A fitted model's guesses for known or invented materials (not calculations).

[ML-DFT-r2SCAN] TiTaO3F3 (0001) in R3: valence band maximum below the vacuum level = 9.30 eV
[ML-DFT-r2SCAN] Na2Li2ThO4 (001) in Cmce: valence band maximum below the vacuum level = 3.64 eV